# Surrogate-model predictions for possibly hypothetical materials

crystal; method; remark; estimated Tauc gap [eV]
NbLaOx glass (Nb:La = 79:21); ML-r²SCAN with HSE06's shift; "a learned potential made the glass; this method failed a lab check"; 4.31